Output of a DFT surrogate for real and hypothetical materials (not first-principles results)

ML-r2SCAN+rVV10 predicts that glassy B<sub>0.64</sub>Si<sub>0.36</sub>O<sub>1.68</sub> (remark: a learned potential made the glass) has an elastic modulus (E) of 33.7 GPa.
ML-r2SCAN+rVV10 predicts that glassy Al<sub>0.53</sub>In<sub>0.47</sub>O<sub>x</sub> (remark: a learned potential made the glass) has an elastic modulus (E) of 125 GPa.